La2ScAl2Mo2OsO16 (P-1)
functional: ML-DFT-r2SCAN
phonon free energy F_ph(600 K): -38 meV/atom

Ga₃BO₆ (Pnma, orthorhombic)
functional: ML-r2SCAN+U
phonon free energy F_ph(600 K): 0 meV/atom

CsLiSe (P4/nmm, tetragonal)
functional: ML-r2SCAN+rVV10
phonon free energy F_ph(600 K): -197 meV/atom

CaNi₂F₆ (P3̄1m, trigonal)
functional: ML-r2SCAN+U
phonon free energy F_ph(600 K): -81 meV/atom

NaZr2S4 (Fd-3m)
functional: ML-DFT-r2SCAN
phonon free energy F_ph(600 K): -133 meV/atom

Al₂GeVO₆ (P1, triclinic)
functional: ML-r2SCAN+U
phonon free energy F_ph(600 K): 5 meV/atom

Na₂CaHfSe₄ (P2/m, monoclinic)
functional: ML-DFT-r2SCAN
phonon free energy F_ph(600 K): -183 meV/atom

Tc4Si7 (P-4c2)
functional: ML-DFT-r2SCAN
phonon free energy F_ph(600 K): -64 meV/atom

ZrCo₂GeP₂Pt (P1, triclinic)
functional: ML-DFT-r2SCAN
phonon free energy F_ph(600 K): -116 meV/atom

Mg₂BN₂Br (C2/c, monoclinic)
functional: ML-r2SCAN+rVV10
phonon free energy F_ph(600 K): -37 meV/atom

Cd₂Hf₃O₈ (R3̄m, rhombohedral)
functional: ML-DFT-r2SCAN
phonon free energy F_ph(600 K): -73 meV/atom

BaHgO₂ (Pnna, orthorhombic)
functional: ML-DFT-r2SCAN
phonon free energy F_ph(600 K): -153 meV/atom